Machine-learning estimates, not calculations

According to surrogate HSE06, an Al-on-Ge substitution complexed with interstitial Na (Al_Ge–Na_i) in zinc-blende Si0.5Ge0.5 (an ordered alloy) has a binding energy (positive if they attract) (Al_Ge(-1) + Na_i(+1) → Al_Ge–Na_i(0)) of 0.45 eV.
According to ML-predicted HSE06, a Te-on-P substitution complexed with a Te-on-P substitution (Te_P–Te_P) in zinc-blende gallium phosphide [F-43m] has a binding energy (positive if they attract) (Te_P(+1) + Te_P(+1) → Te_P–Te_P(+2)) of -0.41 eV.